Surrogate-model predictions

Crystal & Theory & Work per unit area to separate the interface into two free surfaces [J m⁻²] \\
\hline
Pnma Ni$_{2}$Si(101) with an I4/m Ti$_{5}$Se$_{4}$(110) overlayer & ML-estimated r2SCAN+rVV10 & 1.9 \\